# ML estimates for possibly hypothetical materials (not calculations)

At the ML-r2SCAN meta-GGA level, Ti₁₁In₁₂Sn₆ intermetallic (space group Cmmm, No. 65) shows a C13 of 56 GPa.
At the ML-r2SCAN meta-GGA level, Ti₄SnPt₁₂Au₃ intermetallic (space group P3̄, No. 147) shows a R(450 nm) of 59 %.